All results below come from a machine-learned surrogate that estimates what the named method would give; none is a calculation or measurement. Some random noise has been added.

Modelling the defect in Ge (Fd-3m) made by adding an extra Au atom between lattice sites to the dopant-decorated vacancy Mg3V with estimated HSE06, one finds that the interstitial binding energy (relative to the existing neutral cluster and a distant neutral interstitial, positive if bound) is about 3.3 eV.
For silicon containing interstitial O attached to a vacancy with two Be on neighbouring lattice sites, the estimated HSE06 interstitial trapping energy (energy before capture minus energy after, neutral charge states throughout) is 2.80 eV.
In the estimated HSE06 description of a complex of a single Ga atom replacing Ge and S occupying one Ge site at nearest-neighbour separation in germanium, the neutral-state binding energy is 1.20 eV.
For the capture energy (drop in energy on adding one neutral interstitial to the neutral cluster) of the H interstitial trapped by a vacancy decorated with three Ge on adjacent substitutional sites in Si (Fd-3m), estimated HSE06 yields about 2.49 eV.
Q: What is the estimated HSE06 defect-defect binding energy for the Re_Ge substitutional defect and a single Mo interstitial side by side in germanium (remark: all defects neutral)? A: 2.2 eV.
Checked the estimated HSE06 binding energy (drop in energy from two distant neutral defects to one neutral pair) for a complex of substitutional Se on the Si site and a single Au atom replacing Si at nearest-neighbour separation in silicon and got about 1.87 eV.
Our estimated HSE06 estimate of the total complex binding energy (summed formation energies of the neutral constituents minus that of the neutral cluster) for a complex of one vacancy and two Zn and two In on adjoining lattice sites in germanium is 3.94 eV.
The estimated HSE06 binding energy (neutral pair relative to its separate neutral parts, positive if bound) for substitutional S on the Si site next to a single Si vacancy in SiGe is 2.0 eV.
The estimated HSE06 prediction for the total binding energy (fully separated minus clustered, neutral charge states throughout) of the vacancy-centred SnTe3V cluster in Si is 8.41 eV.
Entry for the vacancy-dopant cluster TeGaV in Ge: estimated HSE06 overall cluster binding energy (all species neutral, positive when more stable than the fully separated parts) = 3.8 eV.
In estimated HSE06, the pair binding energy (energy of the isolated neutral defects minus that of the neutral pair) associated with Ru substituting for Ge and Hf occupying one Ge site side by side in Ge is 1.0 eV.
